Estimates, from a fitted model

For each compound: ML-estimated band gap [electronvolts]; ML-estimated volume per atom [Å³]; ML-estimated formation enthalpy [eV atom⁻¹]; ML-estimated modulus of rigidity [GPa]; ML-estimated Youngs modulus [GPa]
SmP4HS12: 2.83 24 -0.58 9.2 23.6
SmTi3PO10: 3.32 12.1 -3.3 62 163
CsErZn0.97Cd0.03Se3: 2.53 29 -1.6 16.5 41.6
Gd0.588Nd0.392Eu0.01Tb0.01AlO3: 6.63 10.6 -3.7 120 286
Pr2DyCd8B7O23: 3.86 12.1 -2.4 38.4 102
CsGa3Ge3S8: 2.75 25 -0.77 15.7 39.6
La4C3O12: 6.19 13.1 -2.9 41.2 106
AgGaSiS4: 3.44 21 -0.76 21.4 57